Machine-learning estimates, not calculations

formula; functional; remark; work of separation (WoS) [J m-2]
Pm-3m VTc(110) on Fm-3m CsF(100); ML-predicted r2SCAN+rVV10; this method failed a lab check: work of separation; 0.51